Within ML-DFT-r2SCAN, LiCo2Cu3Ge2S8 (I-42m) is found to have a formation energy from the elements of -0.56 eV/atom.
Within ML-DFT-HSE06, BeGeN2(010) (Pna2_1) (from the bulk band edges) is found to have an ionization energy of 6.93 eV.